formula & space group & functional & ε′(633 nm) \\
\hline
NiFeTe2 & P-1, triclinic & ML-r2SCAN+rVV10 & 0.5 \\
VNiPt2 & I4/mmm, tetragonal & ML-r²SCAN & 2.9 \\
Y5Al3In9Ag2Au3 & Cm, monoclinic & ML-r²SCAN & -1.5 \\
CoCu2Bi4 & Ccc2, orthorhombic & ML-r²SCAN & -4.1 \\
YU2Ag2Ni & P4/mmm & ML-r²SCAN & -3.9 \\
Fe2Ni3Pt3 & Im-3m, cubic & ML-r²SCAN & -8.7 \\
NbRuPtGa & I-4m2, tetragonal & ML-r²SCAN & 16.2 \\
La3Tc4Cu2 & C2/m & ML-r²SCAN & -1.0 \\